Properties predicted by machine learning for known or invented materials.

ML-DD-RSH-CAM run on Ba₃(SbO₄)₂ in R-3m, #166, Oᵢ defect (remark: further charges may be stable) finished: charge-state transition level (+/0) referenced to the VBM = 2.6 eV
ML-DFT-r2SCAN run on Sc₂Hf₃NbN₆ in C2/m, #12 finished: elastic shear modulus = 175 GPa